At the ML-r2SCAN with hybrid band edges level, amorphous La0.9Sc0.1O1.09N0.27 on GaAs (remark: a learned potential made the glass; this method failed a lab check) shows an electron barrier height of 1.24 eV. At the ML-r2SCAN with hybrid band edges level, a film of a-Dy0.7Hf0.3O1.65 on Si (remark: a learned potential made the glass; this method failed a lab check; 4f levels left out) shows an electron barrier height of 1.62 eV. At the ML-r2SCAN with hybrid band edges level, a film of a-Ta0.9B0.1O2.4 on 4H-SiC (remark: a learned potential made the glass; this method failed a lab check) shows an electron barrier height of 0.37 eV. According to ML-r2SCAN with hybrid band edges, amorphous Ga0.5Ba0.5O0.76N0.33 on GaN (remark: a learned potential made the glass; this method failed a lab check) has an electron barrier height of 0.52 eV. According to ML-r2SCAN with hybrid band edges, a film of a-Si0.6Nb0.4O2.2 on 4H-SiC (remark: a learned potential made the glass; this method failed a lab check) has an electron barrier height of 0.69 eV. According to ML-r2SCAN with hybrid band edges, amorphous B0.6Ta0.4O1.9 on Ga2AsSb (remark: a learned potential made the glass; this method failed a lab check) has an electron barrier height of 1.93 eV. At the ML-r2SCAN with hybrid band edges level, a film of a-Sc0.8Y0.2O0.91N0.39 on 4H-SiC (remark: a learned potential made the glass; this method failed a lab check) shows an electron barrier height of 0.02 eV. According to ML-r2SCAN with hybrid band edges, amorphous Sn0.9Zr0.1O2 on monolayer MoS2 (remark: a learned potential made the glass; this method failed a lab check) has an electron barrier height of -1.19 eV. According to ML-r2SCAN with hybrid band edges, amorphous Ta2Ti2O9 on GaP (remark: a learned potential made the glass; this method failed a lab check) has an electron barrier height of 0.36 eV. At the ML-r2SCAN with hybrid band edges level, a film of a-Be0.8Ti0.2O1.2 on Si (remark: a learned potential made the glass; this method failed a lab check) shows an electron barrier height of 1.10 eV. At the ML-r2SCAN with hybrid band edges level, a film of a-Lu0.9Ca0.1O1.45 on GaN (remark: a learned potential made the glass; this method failed a lab check) shows an electron barrier height of 1.33 eV. At the ML-r2SCAN with hybrid band edges level, amorphous SrO on Ge7Sn (remark: a learned potential made the glass; this method failed a lab check) shows an electron barrier height of 2.04 eV.